Crystal & Space group & Case & Functional & Remark & Result \\
\hline
single-layer PtSe2 contacted by Fe(100) & - & - & ML-r²SCAN+rVV10 & - & unrelaxed work of separation 2.42 J/m² \\
glassy InGeAsSb (atomic ratio In:Ge:As:Sb = 22:9:50:19) & - & - & ML-r²SCAN+rVV10 & a learned potential made the glass & Young's modulus 42.8 GPa \\
CaCr(VCo4)2 & P-1 & - & ML-r²SCAN+U & - & formation energy 0.04 eV per atom \\
glassy Hf–Ba–Zr–O–N (13.9 at.% Hf, 13.5 at.% Ba, 13.5 at.% Zr, 41.5 at.% O and 17.8 at.% N) & - & - & ML-r²SCAN with HSE06's shift & a learned potential made the glass; this method failed a lab check & estimated Tauc gap 3.46 eV \\
tetragonal Al2Mo3H(112) slab & I-4m2, tetragonal & - & ML-DFT-r2SCAN & - & work function 4.30 eV \\
Zr3NbN4 & Cmmm & - & ML-DFT-r2SCAN & - & resistivity at 300 K 27.2 μΩ cm \\
ZnP2 & P43212 & C on P's site & ML-r²SCAN with HSE06 band edges & further charges may be stable & transition level above valence band (0/-1) 0.54 eV \\
film of BaF2(110) on SrTiN2(001) & - & - & ML-r²SCAN+rVV10 & this method failed a lab check & work of separation 0.66 J/m² \\
rhombohedral Li4SrSb2 & R-3m, rhombohedral & point defect V_{Li}, growth conditions most conducive to defect formation & ML-r²SCAN with HSE06 band edges & further charges may be stable & formation energy with Fermi level in mid gap 0.01 eV \\
orthorhombic PbTl2O5(121) slab & Pnma, orthorhombic & - & ML-DFT-r2SCAN & - & surface energy 0.70 J/m² \\
film of KI(100) on GeAsSe(001), coincidence cell 2 & - & - & ML-r²SCAN+rVV10 & this method failed a lab check & work of separation 0.20 J/m² \\
trigonal TaW2Mn4B4 & P-31m, trigonal & - & ML-DFT-r2SCAN & - & bulk modulus 235 GPa \\
glassy W–P–Hf–O (18.2 at.% W, 5.5 at.% P, 2.6 at.% Hf and 73.6 at.% O) & - & - & ML-r²SCAN+rVV10 & a learned potential made the glass & formation energy -2.35 eV/atom \\
orthorhombic Y2ZrS5 & Cmcm, orthorhombic & - & ML-r²SCAN and r²SCAN+rVV10 & - & electronic permittivity 5.85 \\
a-FeZrB (atomic ratio Fe:Zr:B = 41:31:28) & - & - & ML-DFT-r2SCAN & a learned potential made the glass & formation energy -0.15 eV/atom \\
Pd2B contact to BeTe(110) & - & - & ML-DFT-r2SCAN & - & interface energy 0.76 J/m² \\